Surrogate-model predictions

When hexagonal Zn(0001) covered by C15 YNi2(110) is calculated with ML-predicted r2SCAN+rVV10, the work of separation is 2.78 J/m². When TiSi2(001) (Cmcm) covered by CsCl-type HoHg(111) is calculated with ML-predicted r2SCAN+rVV10, the work of separation is 2.41 J/m².